According to ML-r2SCAN meta-GGA, RbLiSeO4 (space group P31c) has an effective mass of holes of 6.5 mₑ. At the ML-HSEsol level, Mg3Cd3MoO9 (space group P-1) shows an ε(0) of 23.2. According to ML-r2SCAN+rVV10 with HSE06 band edges, monolayer GaS on As(0001) (remark: this method failed a lab check) has an n-SBH of 0.76 eV. At the ML-HSE06 hybrid DFT level, a (001)-oriented surface of BiAlO3 (space group C2/m, No. 12) (from the bulk band edges) shows a VBM depth below vacuum of 6.09 eV. At the ML-DD-r2SCANH with spin-orbit coupling level, Tl2SeO3 (space group P-3, No. 147) shows an estimated energy gap of 3.90 eV. At the ML model of a dielectric-dependent hybrid + SOC level, the junction between PbZrO3 and LaScO3 (substrate: LaGaO3(001)) (remark: this method failed a lab check) shows a ΔEc (second layer relative to the first layer) of 2.13 eV. At the ML-r2SCAN+rVV10 level, a Pb(111) coating on Pt-terminated PtCoO2(0001) (remark: this method failed a lab check) shows an interface separation energy of 3.52 J/m2. According to ML-r2SCAN+rVV10, a-ZrO2–HfO2–Al2O3 (62.4 mol% ZrO2, 31.7 mol% HfO2, 5.8 mol% Al2O3) (remark: a learned potential made the glass) has an elastic modulus (E) of 143 GPa. At the ML-r2SCAN+rVV10 with HSE06 band edges level, a W(110) coating on TiO2-terminated SrTiO3(001) shows an n-SBH of 0.16 eV. According to ML-r2SCAN+rVV10, a-GeO2–Ga2O3–ZrO2–Ta2O5 (60.6 mol% GeO2, 15.8 mol% Ga2O3, 18.2 mol% ZrO2, 5.5 mol% Ta2O5) (remark: a learned potential made the glass) has an elastic modulus (E) of 77 GPa. At the ML-r2SCAN meta-GGA level, La4Au (space group I4/mmm, No. 139) shows an estimated energy gap of 0.00 eV. At the ML model of a dielectric-dependent hybrid + SOC level, BaZr0.25Ti0.75O3/SrZr0.75Hf0.25O3 on Ca0.5Pb0.5HfO3(001) (remark: this method failed a lab check) shows a ΔEv (first layer relative to the second layer) of 0.65 eV. At the ML-r2SCAN meta-GGA level, Gd4GaFe3O12 (space group P-1, No. 2) (at 300 K) shows a lattice thermal conductivity without isotope scattering of 4.6 W/(m K). At the ML-HSE06 hybrid DFT level, ordered CaSiAs1.5P0.5 (space group C2, No. 5) shows an estimated energy gap of 1.63 eV. At the ML-r2SCAN+rVV10 level, a-Al2O3–Lu2O3–Ta2O5 (64 mol% Al2O3, 29 mol% Lu2O3, 7 mol% Ta2O5) (remark: a learned potential made the glass) shows an elastic modulus (E) of 132 GPa. According to ML-HSE06 hybrid DFT, W substituting for As in AuAsO4 (space group C2/c, No. 15) (remark: further charges may be stable) has a trap level Et − Ev (0/1-) of 3.41 eV. According to ML-r2SCAN+rVV10 with HSE06 band edges, Sr substituting for Se in ordered InSe0.75S0.25 (space group Pmn21, No. 31) (in the growth that favours it most) (remark: further charges may be stable) has a defect formation energy at mid-gap of 2.07 eV. According to ML-r2SCAN meta-GGA, CaMgHf2N4 (space group R-3m, No. 166) has an effective mass of holes of 0.76 mₑ. According to ML-r2SCAN+rVV10 with HSE06 band edges, the ZnSnAs2(100) [I-42d]/Al2O3(11-23) [R-3c] heterojunction has a ΔEv (film relative to the substrate) of 3.33 eV. According to ML-DD-r2SCANH with spin-orbit coupling, Sc2Ge4Mo3O15 (space group C2, No. 5) has an estimated energy gap of 3.38 eV. At the ML-r2SCAN+rVV10 level, a-Se45Te29Bi26 (remark: a learned potential made the glass) shows a formation energy per atom (E_form) of -0.13 eV/atom. According to ML-RPBE, the (10-1) surface of NbAu2Te3 (space group P21/m) has a RPBE Ead(HCOO) of -0.21 eV. At the ML-r2SCAN+rVV10 level, a Rh(111) coating on Ru-terminated RuSi(111) (remark: this method failed a lab check) shows an interface separation energy of 4.30 J/m2. At the ML-r2SCAN meta-GGA level, a-Si0.6Zr0.23Sn0.17O0.92N0.72 (remark: a learned potential made the glass) shows an ε(0) of 12.4.